Machine-learning estimates, not calculations

According to ML-estimated HSE06, a nearest-neighbor pair of a Cu atom at an interstitial site and an Ag_Ge substitution in Ge-I (remark: shallow levels aren't counted) has a 0/-1 ionization level above the VBM of 0.36 eV.

According to ML-HSE06, Si on the C sublattice adjacent to one Zr atom in place of a host C atom in 4H-SiC (remark: shallow levels aren't counted) has a +3/+2 level, VBM-referenced of 0.2 eV.

According to surrogate HSE06, a complex of a Be_Al substitution and a Fe atom occupying an Al site in corundum (Al2O3) (remark: shallow levels aren't counted) has a -2/-3 thermodynamic level (from VBM) of 7.97 eV.

At the ML-HSE06 level, a complex of tantalum at a germanium site and a hydrogen atom at an interstitial site in zinc-blende SiGe (an ordered alloy) (remark: shallow levels aren't counted) shows a ε(+2/0) above the valence band maximum of 0.02 eV.

According to estimated HSE06, a complex of Ag at a Si site and Zn replacing a Si atom in α-quartz SiO2 (remark: shallow levels aren't counted) has a transition level above valence band (-2/-3) of 4.02 eV.

At the estimated HSE06 level, W on the Hf site beside a Cd_Hf substitution in monoclinic HfO2 (remark: shallow levels aren't counted) shows a -1/-2 charge-state transition energy above the VBM of 4 eV.

According to ML-predicted HSE06, Sr on the Ti sublattice and P substituting for Ti side by side in anatase TiO2 (remark: shallow levels aren't counted) has a +1/-1 charge-state transition energy above the VBM of 1.43 eV.

According to estimated HSE06, As at a site normally held by O adjacent to W substituting for Sn in rutile SnO2 (remark: shallow levels aren't counted) has a position of the +7/+5 level above the VBM of 0.47 eV.

At the surrogate HSE06 level, one O atom in place of a host S atom with the Si_Mo substitutional defect as its nearest neighbour in bulk 2H-MoS2 (remark: shallow levels aren't counted) shows a location of ε(0/-1) above the valence band edge of 0.33 eV.

According to ML-HSE06, a missing O atom beside P in place of one Mg atom in rock-salt MgO (remark: shallow levels aren't counted) has a (+4/+3) level measured from the valence band maximum of 1.85 eV.

According to ML-predicted HSE06, C on Hf's site next to La on Hf's site in HfZrO4 (Pc) (an ordered alloy) (remark: shallow levels aren't counted) has a +2/+1 charge-state transition energy above the VBM of 0.76 eV.

According to ML-estimated HSE06, the Cl_O-In_Zr complex in baddeleyite (ZrO2) (remark: shallow levels aren't counted) has an energy of the -1/-2 transition above the valence band top of 4.99 eV.

According to ML-predicted HSE06, the Mo_Al-Sr_La complex in rhombohedral perovskite LaAlO3 (remark: shallow levels aren't counted) has a E(+1/0) − E_VBM of 3.09 eV.

At the estimated HSE06 level, a nearest-neighbor pair of P on the Si site and O replacing a Si atom in silicon (remark: shallow levels aren't counted) shows a location of ε(+1/0) above the valence band edge of 0.73 eV.

At the surrogate HSE06 level, a phosphorus atom occupying a nitrogen site next to zirconium on the silicon site in beta-Si3N4 (P63/m) (remark: shallow levels aren't counted) shows an energy of the +2/+1 transition above the valence band top of 1.08 eV.

At the ML-HSE06 level, a Li interstitial beside S in place of one C atom in diamond (C) (remark: shallow levels aren't counted) shows a transition level above valence band (+3/+2) of 0.65 eV.

At the estimated HSE06 level, As on Zn's site next to Sn on Zn's site in zinc-blende ZnTe (remark: shallow levels aren't counted) shows a +1/-1 level relative to the VBM of 1.24 eV.

At the ML-HSE06 level, Ba at a Ca site paired with N in place of one F atom in cubic CaF2 (remark: shallow levels aren't counted) shows a ε(+3/+2) − E_V of 1.85 eV.

According to estimated HSE06, the Li_In substitutional defect adjacent to a single Nb atom replacing Ga in crystalline InGaZnO4, with Ga and Zn ordered in rows (remark: shallow levels aren't counted) has a transition level above valence band (+2/+1) of 0.13 eV.

According to ML-estimated HSE06, Na at a B site next to O replacing a N atom in bulk hexagonal BN (remark: shallow levels aren't counted) has a transition level above valence band (+1/0) of 0.67 eV.

According to ML-estimated HSE06, the Cl_As-P_Ga complex in zinc-blende GaAs (remark: shallow levels aren't counted) has a E(+1/0) − E_VBM of 1.02 eV.

According to ML-estimated HSE06, Se at a site normally held by S adjacent to the Ca-on-W substitution in bulk 2H-WS2 (remark: shallow levels aren't counted) has a transition level above valence band (-1/-2) of 0.68 eV.

At the estimated HSE06 level, a complex of magnesium substituting for aluminum and molybdenum on the aluminum site in wurtzite AlN (remark: shallow levels aren't counted) shows a E(-1/-2) − E_VBM of 5.2 eV.

According to surrogate HSE06, Be in place of one Si atom paired with W in place of one Si atom in zircon, ZrSiO4 (remark: shallow levels aren't counted) has a E(+2/+1) − E_VBM of 0.76 eV.